# Approximate values from a learned model for possibly hypothetical materials

[ML-r2SCAN] MnB4CuGe2 in P4/mmm: DOS at EF = 0.241 per eV per atom
[ML-r2SCAN] ZrFe3Co2 in P6_3/mmc: unscreened Drude ħω_p = 3.76 eV